CeTiO₄ (I4₁/amd)
functional: ML-r2SCAN meta-GGA
estimated minimum direct band gap: 2.16 eV

Lu3O3(OH)S (R-3m)
functional: ML-optB86b-vdW
estimated minimum direct band gap: 2.79 eV

Hg₂CaSeS₂ (Cmc2₁)
functional: ML-HSE06+D3
estimated minimum direct band gap: 1.71 eV

sodium metagallate (NaGaO₂) (P3m1)
functional: ML-r2SCAN meta-GGA
estimated minimum direct band gap: 3.03 eV